Estimates for ideal, clean interfaces

## Fm-3m Rb2Se(111) on R-3c Ga2O3(0001)
ML-r²SCAN+rVV10 results
work of separation: 0.79 J/m²

## YAg(110) [Pm-3m] on top of YCu5(0001) [P6/mmm]
ML-r²SCAN+rVV10 results
work of separation: 2.79 J/m²

## CrSb(10-10) [P6_3/mmc] on top of SrZrO3(100) [Pm-3m]
ML-r²SCAN+rVV10 results
remark: this method failed a lab check: work of separation
work of separation: 0.65 J/m²

## CrB4(101) [Pnnm] on top of TmMg(100) [Pm-3m]
ML-r²SCAN+rVV10 results
work of separation: 3.99 J/m²

## HgPo(110) [Fm-3m] on top of GeO2(110) [P4_2/mnm]
ML-r²SCAN+rVV10 results
remark: this method failed a lab check: work of separation
work of separation: 0.72 J/m²

## KF(100) [Fm-3m] on top of BaS(100) [Fm-3m]
ML-r²SCAN+rVV10 results
work of separation: 0.37 J/m²

## Pb2OClF(010) [Cmme] on top of BaZrO3(100) [Pm-3m]
ML-r²SCAN+rVV10 results
work of separation: 0.52 J/m²

## Cr2AlC(0001) [P6_3/mmc] on top of Pd2Ge(11-21) [P-62m]
ML-r²SCAN+rVV10 results
work of separation: 4 J/m²

## HfRu(110) [Pm-3m] on top of Ru5Si3(110) [Pbam]
ML-r²SCAN+rVV10 results
work of separation: 4.48 J/m²

## ZrRh3(110) [Pm-3m] on top of MgGeP2(110) [I-42d]
ML-r²SCAN+rVV10 results
remark: this method failed a lab check: work of separation
work of separation: 3.68 J/m²

## Y(0001)–rutile-structured SnO2(100) interface
ML-r²SCAN+rVV10 results
remark: this method failed a lab check: a work of adhesion's change between two substrates
work of separation: 5.9 J/m²

## Ta2B(101) [I4/mcm] on top of ZrTe(11-20) [P-6m2]
ML-r²SCAN+rVV10 results
work of separation: 2.71 J/m²

## Nb(111) [Im-3m] on top of Zr3Al3C5(0001) [P6_3/mmc]
ML-r²SCAN+rVV10 results
work of separation: 3 J/m²

## Zr3Te(100) [I-4] on top of Ca(110) [Fm-3m]
ML-r²SCAN+rVV10 results
work of separation: 1.64 J/m²

## TiAl(110) [P4/mmm] on top of B13C2(0001) [R-3m]
ML-r²SCAN+rVV10 results
work of separation: 3.93 J/m²

## Sn(110) [I4_1/amd] on top of V(110) [Im-3m]
ML-r²SCAN+rVV10 results
work of separation: 2.83 J/m²

## MgPd(100) [Pm-3m] on top of Ta2Si(211) [I4/mcm]
ML-r²SCAN+rVV10 results
work of separation: 3.6 J/m²

## Pm-3m VTc(111) on Pm-3n Nb3Sn(111)
ML-r²SCAN+rVV10 results
work of separation: 5.59 J/m²

## WSi2(001) [I4/mmm] on top of TiRu(100) [Pm-3m]
ML-r²SCAN+rVV10 results
work of separation: 6.15 J/m²

## Cs2ZrCl6(111) [Fm-3m] on top of TlBiS2(0001) [R-3m]
ML-r²SCAN+rVV10 results
work of separation: 0.19 J/m²

## W(111) [Im-3m] on top of Ti2AlC(0001) [P6_3/mmc]
ML-r²SCAN+rVV10 results
work of separation: 4.32 J/m²

## PtCoO2(01-12) [R-3m] on top of AgAlO2(10-10) [P6_3/mmc]
ML-r²SCAN+rVV10 results
remark: this method failed a lab check: work of separation
work of separation: 1.67 J/m²

## Ta(110)–La-ended X1 oxyorthosilicate-structured La2SiO5(010) interface
ML-r²SCAN+rVV10 results
remark: this method failed a lab check: a work of adhesion's change between two substrates
work of separation: 1.75 J/m²

## Im-3m K(100) on Fm-3m MgSe(100)
ML-r²SCAN+rVV10 results
remark: this method failed a lab check: work of separation
work of separation: 0.43 J/m²